Estimates, from a fitted model

# ML-estimated band-gap energy [electron volts]; ML-estimated Young's modulus [GPa]; ML-estimated volume per atom [Å³]
SrScAgS3 is 2.3 90 21.2
In0.7Al0.3N is 2.0 190 13.65
Rb2SnCl5.23I0.77 is 2.9 16 31.2
Ba2B1.53S5As0.47 is 2.8 39 24.6
MoS1.69Te0.31 is 1.6 90 18.88
Cd3Cs2S4 is 3.2 34 28.8
Cd0.08Zn0.92Sb is 0.58 77 25.0
KSe3SmZn is 2.5 43 27.9
Ag2RbSb is 0.8 27 28.3
CdBiBr0.8Cl0.2O2 is 2.8 54 19.44
O11Ta2Tl4 is 2.4 140 12.98
Se4Tm2Zn is 1.9 67 26.0
Dy0.15Er0.85CoO3 is 1.6 260 10.28
Be17O29Sr12 is 6.4 150 12.13
MnBi3.84Tb0.16Te7 is 0.15 47 32.3
Rb2NaBiCl6 is 3.2 25 30.5